Neural-network predictions for known or invented materials.

Task: estimate the ML-r²SCAN result for SrFeIr2 (space group P4/mmm, no. 123).
Answer: total magnetic moment per atom 0.001 μB per atom

Task: estimate the ML-r²SCAN result for FrTl2InF6 (space group C2, no. 5).
Answer: estimated energy gap including spin-orbit interaction 4.23 eV

Q: What does ML-r²SCAN give for IrTaS (space group Pca21)?
A: The Fröhlich α (holes) is 0.291.

Q: What does ML-r²SCAN give for Y5Ni2Bi (space group I4/mcm, no. 140)?
A: The high-frequency edge of the phonon DOS is 183 1/cm.